Machine-learning estimates, not calculations

When the N_i defect as a nearest neighbour of an interstitial Co atom in monoclinic HfO2 in P21/c is calculated with ML-estimated HSE06, the binding energy associated with Co_i(-1) + N_i(-3) → Co_i–N_i(-4) is 0.11 eV.